Neural-network predictions for possibly hypothetical materials (not calculations):

Within ML-r²SCAN, Ca2O6PdW (P2_1/c, monoclinic) (remark: without LO-TO splitting) is found to have a top optical phonon of 802 cm-1.